# A fitted model's guesses for materials that may not exist

Compound & Symmetry & Case & Functional & Remark & Result \\
\hline
La20Pd7Au20O & R-3m & - & ML-r2SCAN meta-GGA & - & formation energy -0.96 eV atom⁻¹ \\
RbFrZnSe2 & Cmme & - & ML-r2SCAN+rVV10 & - & hole effective mass mp* 1.60 m0 \\
Co(BBr4)Br(001) surface & C2/c & from the bulk band edges & ML-r2SCAN+U & - & E_vac − E_VBM 7.04 eV \\
SrLaAgSe3 & P21/m & Ag vacancy & ML-DD-RSH-CAM & further charges may be stable & (0/-) level relative to the valence band maximum 0.18 eV \\